At the ML-r²SCAN with HSE06's shift level, glassy yttrium aluminum oxynitride (Y0.93Al0.07O0.409N0.727) (remark: a learned potential made the glass; this method failed a lab check) shows a predicted Tauc band gap of 2.82 eV.

At the ML-r²SCAN with HSE06's shift level, glassy Se0.34Sb0.32Ge0.27S0.07 (remark: a learned potential made the glass; this method failed a lab check) shows a predicted Tauc band gap of 0.61 eV.

According to ML-r²SCAN with HSE06's shift, glassy Se0.7Ga0.18As0.12 (remark: a learned potential made the glass; this method failed a lab check) has a predicted Tauc band gap of 1.42 eV.

At the ML-r²SCAN with HSE06's shift level, amorphous Ge59Mo41 oxide (remark: a learned potential made the glass; this method failed a lab check) shows a predicted Tauc band gap of 4.26 eV.